Estimates, from a fitted model

For each compound: ML-estimated bulk modulus K [GPa]; ML-estimated volume per atom [Å³]; ML-estimated thermal conductivity [W/(m K)]; ML-estimated shear modulus [GPa]; ML-estimated elastic modulus [GPa]
MgNiAsF, 87, 14.0, 6.4, 37.7, 97
Ce5Fe4Sb3As12, 83, 21, 1.54, 49.5, 124
Sr6TmFe3H21, 52, 11.2, 2.29, 36.3, 89
CoH (cobalt monohydride), 196, 6.5, 36.9, 97, 250
Hf2AlAs, 132, 18.9, 17.9, 72, 182
HfFe4P12, 160, 13.6, 7.5, 125, 291
Nb4.77Se0.16Te3.84, 85, 22, 4.12, 42.8, 113
Au0.3In0.7I, 18.8, 35, 0.430, 8.3, 21.6
GdZr0.15B0.35Pd2.85, 143, 16.5, 13.7, 47.5, 128
Cs2As3Co3P2Si, 48.6, 22, 6.7, 30.1, 75
Ti8CoRhPd3Au2, 167, 15.6, 9.6, 53, 147
Mg2S0.06Se2.94O8, 48.4, 13.5, 2.41, 29.5, 74
HfI2, 27.7, 31, 2.77, 16.3, 42.4
SrMg2N4W, 96, 14.5, 4.70, 54, 135
SrMg(SiO3)2, 104, 11.6, 4.24, 67, 160
Ni0.96Cu0.04Be3 (I4/mmm), 142, 8.5, 79, 87, 213
Au2Se, 51, 23, 2.99, 5.6, 15.1
Na4Ge24, 58, 22, 10.8, 29.6, 73
RbEu(NiAs)4, 48.3, 19.3, 12.3, 25.8, 65
TiCoIn, 129, 16.2, 5.9, 55, 147
Pd0.37Ge0.63, 124, 16.8, 21.5, 39.4, 111
CeMnO3, 138, 12.1, 3.44, 65, 162
MnTbIn5, 66, 23, 27.3, 35.6, 91
Mo2Ga, 218, 15.1, 20.5, 105, 270
Be3Ga2Si6O18, 173, 11.7, 8.8, 73, 197
HfH10AuN2, 19.1, 10.3, 1.65, 12.3, 31.1
TaBi4W2NO13, 75, 13.7, 1.05, 45.1, 111
F (fluorine), 4.01, 15.2, 2.33, 3.52, 8.9
Nb0.39Mo0.61B2, 287, 8.7, 60, 201, 494
Y0.992La0.008As0.99P0.01O4 (I41/a), 160, 11.8, 7.6, 72, 185
Ir0.12Ru0.88 (P63/mmc), 325, 13.6, 88, 198, 494
V0.29Zr0.71Cl3.3 (Pm-3m), 15.5, 27, 1.03, 9.7, 24.6